Calculated results with some random noise added

approximate HSE06 predicts that Mg on Hf's site next to a vacancy of O in monoclinic HfO2 (P21/c) (remark: the host may rearrange around Mg_Hf–v_O(+2)) has a binding energy (positive if they attract) (Mg_Hf(0) + v_O(+2) → Mg_Hf–v_O(+2)) of 0.92 eV.